Values estimated by a neural network for real and hypothetical materials (not calculations)

We ran ML-r²SCAN on Ag and Ni on each other's sites in Ba2Ag2NiS2Se2 (space group I4/mmm) (charge: 0) and found that its antisite pair formation energy (nearby sites) is 0.53 eV.
We ran ML-r²SCAN on the Rh–Ti antisite pair in Co₂TiRh (space group Fm-3m) (charge: 0) and found that its antisite pair formation energy (nearby sites) is 0.99 eV.
When Ba and Mg on each other's sites in Ba6La12Mg2RuO29 (space group R-3) (charge: 0) is calculated with ML-r²SCAN, the antisite pair formation energy (nearby sites) is 2.01 eV.
We ran ML-r2SCAN+rVV10 on the Bi–Ca antisite pair in Ca₃Bi₄ (space group Cmcm) (charge: 0) and found that its antisite pair formation energy (nearby sites) is 2.20 eV.